Surrogate-model predictions

HfZrO4 (hafnium zirconate) in Pc, (Mn_{Hf}–Ti_{Hf}) defect complex, atomically ordered alloy
functional: estimated HSE06
remark: shallow levels aren't counted
transition level above valence band (+4/+3): 0.21 eV